Estimated by a model fitted to DFT

α-Al2O3 [R-3c], interstitial Cu next to interstitial F by ML-hybrid DFT (HSE06) (remark: shallow levels aren't counted) => E(0/+) - E$_{VBM}$ 3.26 eV
cubic BAs, hydrogen–fluorine complex (H$_{i}$–F$_{As}$) by ML-hybrid DFT (HSE06) => E$_{b}$ for neutral defects (positive if bound) 2.58 eV
β-Ga$_{2}$O$_{3}$ [C2/m], zirconium–niobium complex (Zr$_{Ga}$–Nb$_{Ga}$) by ML-predicted hybrid DFT (HSE06) => E$_{b}$ for Nb$_{Ga}^{×}$ + Zr$_{Ga}^{•}$ ⇌ (Nb$_{Ga}$-Zr$_{Ga}$)$^{•}$ (positive if bound) 0.15 eV
4H-SiC [P63mc], Ti on Si's site next to interstitial Na by ML-predicted hybrid DFT (HSE06) => E$_{b}$ for neutral defects (positive if bound) 1.05 eV
zinc-blende ZnS, interstitial vanadium neighboring a niobium dopant on a zinc site by ML-estimated hybrid DFT (HSE06) => E$_{b}$ for Nb$_{Zn}^{×}$ + vanadium$_{i}^{×}$ ⇌ (Nb$_{Zn}$-vanadium$_{i}$)$^{×}$ (positive if bound) 1.24 eV
monoclinic HfO$_{2}$ [P2$_{1}$/c], iron–vacancy complex (Fe$_{i}$–V$_{Hf}$) by surrogate hybrid DFT (HSE06) => E$_{b}$ for E$_{F}$ at midgap (positive if bound) 4.11 eV
bixbyite Sc$_{2}$O$_{3}$, vacancy–hafnium complex (V$_{O}$–Hf$_{Sc}$) by ML-estimated hybrid DFT (HSE06) (remark: shallow levels aren't counted) => E(2-/-) - E$_{VBM}$ 5.61 eV
wurtzite ZnO [P63mc], B substituting for Zn complexed with S substituting for O by ML-predicted hybrid DFT (HSE06) => E$_{b}$ for neutral defects (positive if bound) 0.39 eV
monoclinic InGaZnO$_{4}$ [P2/m], vacancy–niobium complex (V$_{O}$–Nb$_{In}$), ordered alloy phase by ML-predicted hybrid DFT (HSE06) (remark: shallow levels aren't counted) => E(2+/4+) - E$_{VBM}$ 2.15 eV
fluorite-type CaF$_{2}$ [Fm$\bar{3}$m], tin hopping between interstitial positions, neutral charge state by ML-predicted hybrid DFT (HSE06) => migration barrier 0.84 eV
hexagonal La$_{2}$O$_{3}$, manganese–bromine complex (Mn$_{La}$–Br$_{O}$) by surrogate hybrid DFT (HSE06) => E$_{b}$ for Br$_{O}^{•}$ + Mn$_{La}^{••}$ ⇌ (Br$_{O}$-Mn$_{La}$)$^{•••}$ (positive if bound) 0.6 eV
zircon-type ZrSiO$_{4}$ [I4$_{1}$/amd], palladium hopping between interstitial positions, neutral charge state by ML-DFT (r2SCAN) => migration barrier 0.12 eV
zinc-blende Si$_{0.5}$Ge$_{0.5}$, bromine–silver complex (Br$_{Ge}$–Ag$_{Ge}$), ordered alloy phase by estimated hybrid DFT (HSE06) => E$_{b}$ for Ag$_{Ge}^{×}$ + Br$_{Ge}^{••}$ ⇌ (Ag$_{Ge}$-Br$_{Ge}$)$^{••}$ (positive if bound) 1.14 eV
beta-Si$_{3}$N$_{4}$, tantalum–germanium complex (Ta$_{Si}$–Ge$_{Si}$) by estimated hybrid DFT (HSE06) (remark: shallow levels aren't counted) => E$_{CBM}$ - E(0/+) 2.03 eV
Si, manganese–arsenic complex (Mn$_{i}$–As$_{Si}$) by surrogate hybrid DFT (HSE06) => E$_{b}$ for As$_{Si}^{•}$ + Mn$_{i}^{×}$ + e⁻ ⇌ (As$_{Si}$-Mn$_{i}$)$^{×}$ (positive if bound) 0.36 eV
m-ZrO$_{2}$, iron–aluminum complex (Fe$_{i}$–Al$_{Zr}$) by ML-estimated hybrid DFT (HSE06) => E$_{b}$ for Fermi level at the host's own trapped hole's level (positive if bound) 0.8 eV